| Crystal | Functional | Remark | Work of separation [J/m²] |
|---|---|---|---|
| Pnma SrNbO3(010) on R-3m KHoS2(10-14) | ML-r²SCAN+rVV10 | this method failed a lab check | 1.6 |